Surrogate-model predictions

MgO in Fm-3m, V_Mg-Fe_i complex by ML-HSE06 (remark: shallow levels aren't counted) -> +2/+1 ionization level above the VBM 0.37 eV
4H-SiC in P63mc, Sn atom occupying a C site beside substitutional Cl on the C sublattice by ML-estimated HSE06 -> charge-conserving binding energy for Cl_C(+3) + Sn_C(0) → Cl_C–Sn_C(+3) 0.1 eV
orthorhombic Si2N2O, Cl_N–V_N complex in charge state +3 by ML-estimated r2SCAN -> long-range migration barrier 4.26 eV
HfZrO4 in Pc, Re in place of one Zr atom paired with substitutional Y on the Zr sublattice, an ordered alloy by ML-predicted HSE06 (remark: shallow levels aren't counted) -> +1/0 thermodynamic level (from VBM) 2.95 eV
tetragonal SrTiO3, Ge at a Ti site paired with In at a Sr site by ML-estimated HSE06 -> pair binding energy (Ge_Ti(0) + In_Sr(+1) → Ge_Ti–In_Sr(+1)) -0.06 eV
monoclinic HfO2, Ba_Hf-N_i complex by estimated HSE06 -> binding energy of the complex formed via Ba_Hf(0) + N_i(+3) → Ba_Hf–N_i(+3) 1.14 eV
quartz-type GeO2, one Mg atom in place of a host Ge atom immediately neighbouring the Y_Ge substitutional defect by surrogate HSE06 -> reaction energy gain for Mg_Ge(0) + Y_Ge(+1) → Mg_Ge–Y_Ge(+1) 2.65 eV
ZnTe in F-43m, migration of interstitial Hf, zinc-blende, charge +2 by ML-predicted HSE06 -> diffusion barrier 1.48 eV
Al2O3 in C2/m, -1 state of P on O moving with a neighbouring V_O, θ-phase by ML-predicted r2SCAN -> activation energy for migration 4.38 eV
cubic BN, substitutional F on the N site immediately neighbouring N at a site normally held by B by estimated HSE06 -> binding energy (Fermi level at mid-gap) 2.72 eV
rutile titanium dioxide in No. 136, sulfur at the oxygen position complexed with a vanadium interstitial by ML-estimated DFT-HSE06 (remark: shallow levels aren't counted) -> transition level above valence band (+8/+7) 0.18 eV
zinc-blende GaP, Ge replacing a Ga atom next to a Cr atom at an interstitial site by ML-HSE06 -> binding energy (Fermi level at mid-gap) -0.12 eV
silicon, F_i interstitial beside silver in place of one silicon atom by ML-predicted HSE06 -> E_B (neutral) 1.47 eV
zinc-blende SiGe in F-43m, one Pt atom in place of a host Si atom directly beside a vacant Si site, an ordered alloy by ML-estimated HSE06 (remark: shallow levels aren't counted) -> position of the +1/0 level above the VBM 0.13 eV
rutile SnO2 in P42/mnm, complex of Y substituting for Sn and Zn substituting for Sn by ML-HSE06 (remark: shallow levels aren't counted) -> 0/-1 level relative to the VBM 1.09 eV
monoclinic ZrO2, S on O's site next to interstitial Fe by surrogate HSE06 -> binding energy of the -1 complex 0.47 eV